Within ML-r2SCAN+rVV10, Sb30As23Se26Te21 glass (remark: a learned potential made the glass) is found to have an E of 21 GPa.

a film of MoAl5 on aluminum antimonide (001) was studied in ML-r²SCAN, where its specific interfacial energy equals 1.3 J/m^2.

Within ML-r2SCAN+rVV10, Y2SbPO6 in #4 is found to have an estimated VBM–CBM gap of 3.1 eV.

Within ML-r²SCAN, ScTaPt2 in P4/mmm is found to have a G of 77 GPa.

the interface of Ba0.5Pb0.5Hf0.75Ti0.25O3 with LaAl0.5Y0.5O3 (substrate: KTaO3(001)) was studied in an ML model of a dielectric-dependent hybrid with spin–orbit coupling (remark: this method failed a lab check), where its CBM of LaAl0.5Y0.5O3 relative to Ba0.5Pb0.5Hf0.75Ti0.25O3 equals 2.4 eV.

Within ML-r2SCAN+rVV10, C2H4N4O2S2 in #14 is found to have an E_f of -0.2 eV per atom.

Cr substituting for Cu in LaCuS2 in #14 (in the growth that favours it most) was studied in ML-r2SCAN with HSE06 band edges (remark: further charges may be stable), where its formation energy ΔE_f with the Fermi level at the center of the bandgap equals 1.5 eV.

Within ML-r2SCAN+rVV10, titanium nitride (100)/ML hafnium diselenide is found to have an unrelaxed W_sep of 0.9 J/m^2.

Sn3Fe/a-ZrO2 was studied in ML-r²SCAN (remark: a learned potential made the glass), where its rigid work of separation equals 0.4 J/m^2.

BaCuAsF in P4/nmm was studied in ML-r²SCAN (remark: without LO-TO splitting), where its highest-frequency Γ mode without LO–TO splitting equals 269 cm^-1.

MgBiO2Br in #11 was studied in ML-r²SCAN (remark: without LO-TO splitting), where its highest-frequency Γ mode without LO–TO splitting equals 591 cm^-1.

A neutral O vacancy in Ca2Mg(BO3)2 in R-3m (O-rich) was studied in ML-HSE, where its ΔE_f equals 6.5 eV.

73.5ZrO2–20.5Al2O3–6TiO2 glass (mol%) was studied in ML-r2SCAN+rVV10 (remark: a learned potential made the glass), where its energy of formation ΔE_f equals -3.5 eV per atom.

Within ML-r²SCAN, YLuS2O2 in P21/c is found to have a high-frequency dielectric constant ε_∞ of 5.6.

A dilute Ba impurity in Sb in #166 was studied in ML-r2SCAN+rVV10, where its solution enthalpy referenced to the pure solute element equals -1.1 eV.

a silica(01-11) (P3221)/magnesium ditelluride (100) (Pa-3) junction was studied in ML-r2SCAN+rVV10 with HSE06 band edges, where its VBM of SiO2 relative to MgTe2 equals -4.0 eV.